This document contains no calculations or measurements, only machine-learned estimates of what each named method would give. Some random noise has been added.

ML-estimated r2SCAN meta-GGA predicts the interface segregation energy (lowest-energy interface site minus semiconductor bulk site) for In at a site normally held by Si at the junction of Nb3Ge and Si(100) (remark: an idealized interface) to be -0.96 eV.
Here the relaxed work of separation for an interface holding an amount of O equivalent to 1.14 ML between Hf(0001) and Hf-terminated HfB2(0001) (remark: not checked against measurements) is given by ML-estimated r2SCAN meta-GGA as 2.8 J/m2.
Based on ML-estimated HSE06 hybrid DFT, the binding energy of the complex (neutral defects, > 0 is attractive) for the Cu_i–Ti_i pair in diamond-cubic Ge (Fd-3m) is estimated at about 0.6 eV.
Result for a vacancy on the W sublattice as a nearest neighbour of an adsorbed S atom in ML WS2, ML-estimated HSE06 hybrid DFT level, neutral-state binding energy: 2.03 eV.
